Values estimated by a neural network for known or invented materials (not simulated directly).

Q: What does ML-r2SCAN give for Ca$_3$MgH$_8$ in P6$_3$mc, no. 186?
A: The estimated band gap is 3.28 eV.